Surrogate-model predictions for known or invented materials

We ran an ML model of a learned potential on amorphous Sb23Si12S65 and found that its density is 3.04 g/cm³.

We ran ML-r²SCAN on the neutral V_Ga defect in Ti2Ga [No. 140] (Ga-rich) and found that its defect formation energy is 2.74 eV.

We ran ML-HSE on Sc2Hf2O7 [Ccc2] and found that its estimated band gap is 5.64 eV.

We ran ML-r²SCAN on Mn2SeS [Cmcm] (at 300 K) and found that its isotopically pure lattice thermal conductivity is 3.21 W/(m K).

We ran ML-r²SCAN with hybrid band edges on amorphous Tb0.6Lu0.4O1.5 on GaN (remark: a learned potential made the glass; this method failed a lab check; 4f levels left out) and found that its electron barrier is 1.27 eV.

We ran ML-r²SCAN+rVV10 on a-Ga21Ge30Se49 (remark: a learned potential made the glass) and found that its Young's modulus is 39.3 GPa.

We ran ML-r²SCAN on Co and Sc on each other's sites in ScCoBi2C3 [No. 71] (charge: 0) and found that its energy to exchange two nearby atoms is 3.02 eV.

When the Mg_Al defect in Ba3Al2F12 [No. 58] is calculated with ML-HSE (remark: further charges may be stable), the transition level above valence band (0/-1) is 1.49 eV.